# Machine-learning estimates for possibly hypothetical materials

compound  space group  theory  elastic tensor component C44 [GPa]
SrGaAl3  I4mm  ML-r²SCAN  45.1
NiPt2Zn  P4/mmm  ML-r²SCAN  111.0
BaY2Sn  Cmcm  ML-r²SCAN  19.7
YGa13  Fm-3c  ML-r²SCAN  23.5
Sr4Mn2S  I41/amd  ML-r2SCAN+rVV10  15.0
Na2NiSeS  Cmc2_1  ML-r2SCAN and HSE06  10.3
Ce2ScRu3Rh6C3  P4/mmm  ML-r²SCAN  65.4
Be5PdS8  F-43m  ML-r²SCAN  44.3
YLa2Se6  P6/mmm  ML-r²SCAN  24.7
Sr3Ru2Ge4  C2/m  ML-r²SCAN  39.6
C12H16I3KMnO15  P1  ML-r2SCAN+U+rVV10  10.2
Fe5Ni6Os4  I4/mcm  ML-r²SCAN  139.3